formula & space group & functional & CBM effective mass [m0] \\
\hline
monoclinic Cs₂F₉FeGaMo & Cm, #8 & ML-r2SCAN+U & 1.74 \\